# Properties predicted by machine learning (not simulated directly)

Gd2Ga4Mo6O27 (space group P-1), (101) surface / ML-r²SCAN / isotropic part of the surface stress tensor (positive for tension): 0.68 N/m
Ba2 F11 Ga2 Rb1 (space group I4/mmm) / ML-r²SCAN / estimated minimum direct energy gap: 7.27 eV